## Sn₇H₁₃NO₄ (Pc, #7)
ML-r2SCAN+rVV10 results
me*: 0.8 m₀

## ordered Ba₁.₇₅Sr₁.₂₅MoN₄ (P2₁, #4)
ML-r²SCAN results
me*: 1.5 m₀

## Na2Ba4O5 (P-3m1)
ML-r2SCAN+rVV10 results
me*: 0.8 m₀

## FrNbAs₂O₈ (C2/m, #12)
ML-r²SCAN results
me*: 1.2 m₀

## distrontium diborate (Immm, #71)
ML-r²SCAN results
me*: 0.5 m₀

## PtBi₂SrO₆ (R3, #146)
ML-r²SCAN results
me*: 1.0 m₀

## C₂H₅KN₃Cu₄PS (P1̄, #2)
ML-r2SCAN+rVV10 results
me*: 0.9 m₀

## PaMgNaS₄ (Imma, #74)
ML-r²SCAN results
me*: 10 m₀